V3Sr2HAs6O22 (I222, no. 23) | ML-r2SCAN+U | hole effective mass mh* 18.4 mₑ
TiMg3O5 (R-3m, no. 166) | ML-r2SCAN+rVV10 | hole effective mass mh* 2.25 mₑ
Sn3Sr14As12 (R3, no. 146) | ML-r2SCAN+rVV10 | hole effective mass mh* 4.0 mₑ
Hf3K2OF12 (R-3m, no. 166) | ML-r2SCAN | hole effective mass mh* 21.1 mₑ